Estimates from a network trained on simulations for known or invented materials (not first-principles results)

Calculations on the point defect V_O in Ni₃O₄Zn (P4̄3m) with ML-DD-RSH-CAM (remark: further charges may be stable) yield a transition level above valence band (+1/0) of 2.1 eV. With ML-r2SCAN with HSE06 band edges, we obtain for the point defect Ba_K in K₃O₉U₂Y (P3̄m1) (remark: further charges may be stable) a transition level above valence band (+1/0) of 2.9 eV. With ML-DFT-HSE06, we obtain for the point defect Auᵢ in AuInSe₃ (C2/m) (remark: further charges may be stable) a transition level above valence band (+1/0) of 0.6 eV. Calculations on Sc on Ca's site in Ca2Ge7O16 (P-4b2) with ML-r2SCAN with HSE06 band edges (remark: further charges may be stable) yield a transition level above valence band (+1/0) of 4.7 eV. With ML-DFT-HSE06, we obtain for the point defect Mg_Te in magnesium indium telluride (MgIn₂Te₄) (I4̄) (remark: further charges may be stable) a transition level above valence band (+1/0) of 1.1 eV. Calculations on the point defect Cl_O in O₈Te₂Zr (C2/m) with ML-DFT-HSE06 (remark: further charges may be stable) yield a transition level above valence band (+1/0) of 2.8 eV. Calculations on the point defect Cu_Li in trilithium tantalate (Li₃TaO₄) (C2/c) with ML-r2SCAN with HSE06 band edges (remark: further charges may be stable) yield a transition level above valence band (+1/0) of 3.1 eV. With ML-DFT-HSE06, we obtain for Si on Ga's site in AgCd2GaTe4 (I-42m) (remark: further charges may be stable) a transition level above valence band (+1/0) of 1.4 eV. Calculations on Cl on O's site in AlTaO4 (Pbcn) with ML-r2SCAN with HSE06 band edges (remark: further charges may be stable) yield a transition level above valence band (+1/0) of 4.5 eV. Calculations on Co on V's site in Ag2V4O11 (C2/m) with ML-r2SCAN with HSE06 band edges (remark: further charges may be stable) yield a transition level above valence band (+1/0) of 0.4 eV. Calculations on the point defect Hᵢ in diiridium trisulfide (Ir₂S₃) (Pbcn) with ML-r2SCAN with HSE06 band edges (remark: further charges may be stable) yield a transition level above valence band (+1/0) of 1.4 eV. Calculations on Zr on Sc's site in ZnSc2O4 (Fd-3m) with ML-r2SCAN with HSE06 band edges (remark: further charges may be stable) yield a transition level above valence band (+1/0) of 4.8 eV. With ML-DD-RSH-CAM, we obtain for the point defect Hᵢ in CuKS (Pnma) (remark: further charges may be stable) a transition level above valence band (+1/0) of 2.0 eV. With ML-DFT-HSE06, we obtain for interstitial H in BaTiN2 (P4/nmm) (remark: further charges may be stable) a transition level above valence band (+1/0) of 1.8 eV. Calculations on the point defect La_Hg in HgMg₃O₄ (Cmmm) with ML-r2SCAN with HSE06 band edges (remark: further charges may be stable) yield a transition level above valence band (+1/0) of 2.1 eV. Calculations on the point defect P_Si in moly disilicide (MoSi₂) (P6₂22) with ML-DFT-HSE06 (remark: further charges may be stable) yield a transition level above valence band (+1/0) of 0.5 eV.